Estimated by a model fitted to DFT

{"formula": "wurtzite AlN", "case": "Se_N–Ti_Al", "xc": "estimated HSE", "binding energy E_b for Se_N• + Ti_Al• → (Se_N-Ti_Al)•• (positive if bound) [eV]": -0.43}
{"formula": "hexagonal La2O3", "sg": "P-3m1", "case": "interstitial Li next to interstitial Mn", "xc": "surrogate HSE", "binding energy E_b for Li_i• + Mn_i′ → (Li_i-Mn_i)× (positive if bound) [eV]": 0.44}
{"formula": "HfO2", "sg": "Pca21, No. 29", "case": "Al_Hf–Lu_Hf", "xc": "surrogate HSE", "binding energy E_b for E_F at midgap (positive if bound) [eV]": -0.04}
{"formula": "monoclinic Ga2O3", "case": "Hf_Ga–Mn_Ga", "xc": "surrogate HSE", "binding energy E_b for neutral pair from neutral constituents (positive if bound) [eV]": 1.97}
{"formula": "α-quartz GeO2", "sg": "P3121, No. 152", "case": "F_O–K_i", "xc": "surrogate HSE", "binding energy E_b for E_F at midgap (positive if bound) [eV]": -0.46}
{"formula": "alpha-quartz SiO2", "sg": "P3221, No. 154", "case": "As_O–C_O", "xc": "ML-predicted HSE", "binding energy E_b for As_O• + C_O× → (As_O-C_O)• (positive if bound) [eV]": 3.75}
{"formula": "zinc-blende ZnSe", "case": "Mg_Zn–Ta_Zn", "xc": "ML-estimated HSE", "binding energy E_b for Mg_Zn× + Ta_Zn× → (Mg_Zn-Ta_Zn)× (positive if bound) [eV]": 0.09}
{"formula": "C", "sg": "Fd-3m, No. 227", "case": "Ge_C–Be_i", "xc": "surrogate HSE", "binding energy E_b for neutral pair from neutral constituents (positive if bound) [eV]": 0.07}